| Crystal | Space group | System | Theory | Remark | Result |
|---|---|---|---|---|---|
| amorphous Sb58Si18In14Al10 oxide | - | - | ML-r²SCAN | a learned potential made the glass | static k value 11.8 |
| LaGa0.75Lu0.25O3/K0.5Ag0.5TaO3 on NdScO3(001) | - | - | an ML model of a dielectric-dependent hybrid with spin–orbit coupling | this method failed a lab check | valence band offset Ev(LaGa₀.₇₅Lu₀.₂₅O₃) − Ev(K₀.₅Ag₀.₅TaO₃) -0.04 eV |
| Cs₂ScPu₃O₁₂ (cesium scandium plutonium oxide) | R-3m | - | ML-r²SCAN | - | electron effective mass m* 4.2 mₑ |
| 1L-phosphorene supported on Al(111) | - | - | ML-r2SCAN+rVV10 | - | Wad (unrelaxed) 0.70 J/m^2 |
| Zr₄CuC₂ (zirconium copper carbide) | Cmcm | (010) face | ML-RPBE | - | energy of adsorption of OH (GGA-RPBE) -2.18 eV |
| CsPt₂S₃ (cesium platinum sulfide) | R-3m | - | ML-r²SCAN | - | static εr 9.8 |
| tetragonal SnO₂(110) with a hexagonal NiSb(10-10) overlayer, lattice match 3 | - | - | ML-r2SCAN+rVV10 with HSE06 band edges | this method failed a lab check | n-type Schottky barrier -0.19 eV |
| diamond(001) covered by AuGa | - | - | ML-r2SCAN with HSE06 band edges | this method failed a lab check | n-type Schottky barrier 4.65 eV |
| (011) AgIn(SeO₃)₂ surface | Pnma | from the bulk band edges | ML-HSE06 | - | VBM depth below vacuum 7.30 eV |
| amorphous Ge₁₈Sb₂₄Te₃₆Se₂₂ | - | - | ML-r2SCAN with HSE06's shift | a learned potential made the glass; this method failed a lab check | estimated Tauc bandgap Eg 0.79 eV |
| (12-32) intermetallic Fe₃Au₈ surface | R3 | - | ML-r2SCAN+rVV10 | - | vacuum work function 4.94 eV |
| La₂WO₆ (lanthanum tungsten oxide) | I4₁/acd | point defect Laᵢ | ML-r2SCAN with HSE06 band edges | further charges may be stable | (+1/0) charge transition level above the VBM 3.81 eV |